crystal  symmetry  system  functional  remark  VBM depth below vacuum [eV]
MgGeS₂  Cmc2₁, #36  (1 1 0)-oriented surface, from the bulk band edges  ML-r2SCAN+rVV10  -  5.2
Sm₂Te₄O₁₁  C2/c, #15  (1 1 1̄)-oriented surface, from the bulk band edges  ML-HSE06 hybrid DFT  4f levels left out  6.7
CaV3O8  C2/m  (001) surface, from the bulk band edges  ML-r2SCAN+U  -  5.2
MoY₂O₆  P2₁2₁2₁, #19  (0 0 1)-oriented surface, from the bulk band edges  ML-r2SCAN meta-GGA  -  7.6